| crystal | space group | case | theory | remark | result |
|---|---|---|---|---|---|
| KAg2I3 | Pnma | - | ML-r2SCAN meta-GGA | - | estimated energy gap 2.7 eV |
| rhombohedral LaCuO₂(01-12)/cubic Ge(100) interface, fit 4 | - | - | ML-r2SCAN+rVV10 with HSE06 band edges | - | valence-band edge of LaCuO₂ above that of Ge -2.4 eV |
| AlWN₃ | R-3, No. 148 | - | ML-r2SCANh | - | static dielectric constant κ 30 |
| C₈H₄Cl₄N₂O | P-1, No. 2 | - | ML-r2SCAN+rVV10 | - | effective mass of electrons 6 m0 |
| Sc₂₄Zn₇GaN₈ | Cmcm, No. 63 | - | ML-r2SCAN meta-GGA | - | heat of formation -1.1 eV per atom |
| Zr₂N₂Se | P6₃/mmc, No. 194 | Al on the Zr site | ML-r2SCAN with HSE06 band edges | further charges may be stable | (0/-1) thermodynamic transition level above the valence band edge 0.0 eV |
| RhSiTe | P2₁/c, No. 14 | - | ML-HSEsol | - | static dielectric constant κ 24 |
| crystalline WZrN₂ on top of ZrO₂ | - | - | ML-r2SCAN meta-GGA | a learned potential made the glass | unrelaxed work of separation 1.7 J m⁻² |
| LaScMgSb₂ | P4/nmm, No. 129 | - | ML-r2SCAN meta-GGA | - | G-modulus 34 GPa |
| Pr2(C2O4)3·6H2O | P-1 | - | ML-HSE06 hybrid DFT | 4f levels left out | estimated energy gap 5.1 eV |
| Tl₂Ru₂O(PO₄)₂ | P2₁/c, No. 14 | - | ML-r2SCAN meta-GGA | - | G-modulus 33 GPa |
| amorphous As64S32Se4 | - | - | ML-r2SCAN+D3 | a learned potential made the glass | estimated band gap excluding tail states 1.6 eV |
| Ti₃Mn₂Fe₃CoSn₃ | P-6m2, No. 187 | (0001) slab | ML-r2SCAN meta-GGA | - | work function 3.9 eV |
| Bi(0001) on BaF2(111) (fluorite structure) | - | - | ML-r2SCAN+rVV10 with HSE06 band edges | - | electron injection barrier 3.9 eV |
| Rb₅Mn₂O₈(O₂)₂ | C2/m, No. 12 | (010) slab | ML-r2SCAN meta-GGA | - | work function 4.1 eV |
| SiGe channel with a La₀.₆Zn₀.₄O₁.₃ dielectric | - | - | ML-r2SCAN with hybrid band edges | a learned potential made the glass; this method failed a lab check | conduction-band offset ΔEc (La₀.₆Zn₀.₄O₁.₃ relative to SiGe) 1.5 eV |